Estimates for ideal, clean interfaces

hexagonal V2AlC(0001)/fcc Pb(111) interface
functional: estimated r2SCAN+rVV10
work of separation W_sep: 2.8 J/m2

cubic Cs2TeCl6(110)/cubic GeTe(110) interface
functional: estimated r2SCAN+rVV10
work of separation W_sep: 0.2 J/m2

Heusler Co2FeGa(111)/trigonal Ta2C(0001) interface
functional: estimated r2SCAN+rVV10
work of separation W_sep: 5.4 J/m2

tetragonal Hf2Ge(112)/hexagonal TiB2(0001) interface
functional: estimated r2SCAN+rVV10
work of separation W_sep: 5.1 J/m2

cubic YPt3(111)/trigonal CaI2(0001) interface
functional: estimated r2SCAN+rVV10
remark: this method failed a lab check: work of separation
work of separation W_sep: 0.4 J/m2

cubic Co2MnGa(111)/fcc Cu(111) interface
functional: estimated r2SCAN+rVV10
work of separation W_sep: 3.6 J/m2

orthorhombic Cr3C2(001)/tetragonal MoSi2(110) interface
functional: estimated r2SCAN+rVV10
work of separation W_sep: 4.5 J/m2

I-42d CuBSe2(101) on P21 HfZrO4(10-2) [ferroelectric hafnia (210)]
functional: estimated r2SCAN+rVV10
work of separation W_sep: 1.3 J/m2

Sb(0001) coating on B-terminated MgB2(10−14) (aluminium diboride structure)
functional: estimated r2SCAN+rVV10
remark: this method has passed no lab check, and failed one on pairs that react
work of separation W_sep: 0.6 J/m2

cubic ThN(100)/orthorhombic Sr2Sn(100) interface
functional: estimated r2SCAN+rVV10
remark: this method failed a lab check: work of separation
work of separation W_sep: 0.9 J/m2

hexagonal Hf(0001)/tetragonal MnAl(001) interface
functional: estimated r2SCAN+rVV10
work of separation W_sep: 4.2 J/m2

P6422 TaSi2(10-11) on Fm-3m Ir2P(111)
functional: estimated r2SCAN+rVV10
work of separation W_sep: 3.8 J/m2